ML-r²SCAN with HSE06 band edges gives substitutional Nb on the Zr site in tetragonal zirconium silicate in I4₁/a (under the most favorable growth conditions for the defect) (remark: further charges may be stable) a defect formation energy E^f for a mid-gap Fermi level of 0.65 eV. ML-DD-RSH-CAM predicts that F vacancy in AlNOF4 in Pbcm (remark: further charges may be stable) has a (0/1+) thermodynamic transition level above the valence band edge of 4.84 eV. ML-DFT (r2SCAN) predicts that wurtz-stannite Ag₂CdSiS₄(310) surface (from the bulk band edges) has an ionization energy of 5.75 eV. ML-DFT (r2SCAN) predicts that monoclinic Gd₂FeGe₂ in C2/m has a formation energy per atom of -0.68 eV atom⁻¹. ML-DFT (r2SCAN) gives monoclinic Li₂CoGeS₄ in Pc (remark: without LO-TO splitting) a highest optical phonon frequency at Γ of 406 cm⁻¹. ML-DFT (r2SCAN) gives Fe4CoAl5 in P2/m a shear elastic modulus of 92 GPa. ML-r²SCAN+rVV10 gives triclinic C₃H₃O₂N₄I in P1̄ a hole effective mass mp* of 4.5 m_e. ML-r²SCAN+rVV10 gives amorphous Ge26Te39S35 (remark: a learned potential made the glass) a formation energy of -0.11 eV atom⁻¹. an ML model of a dielectric-dependent hybrid with spin–orbit coupling gives the β-(In₀.₂₅Ga₀.₇₅)₂O₃–β-Al₀.₅In₀.₂₅Ga₁.₂₅O₃ heterointerface, coherently strained to (001)-oriented β-Ga₂O₃ (remark: this method failed a lab check) a valence band offset of β-In₀.₅Ga₁.₅O₃ with respect to β-Al₀.₅In₀.₂₅Ga₁.₂₅O₃ of 0.05 eV. ML-r²SCAN+rVV10 predicts that orthorhombic Cs₈IBrO₃ in Pbca (remark: without LO-TO splitting) has a highest optical phonon frequency at Γ of 328 cm⁻¹. ML-hybrid DFT (HSE06) gives orthorhombic RbTlSnS₃ in Cmcm an estimated band gap of 1.99 eV. ML-DFT (r2SCAN) predicts that tetragonal AgCd₂GaSe₄ in I4̄2m (remark: without LO-TO splitting) has a highest optical phonon frequency at Γ of 235 cm⁻¹.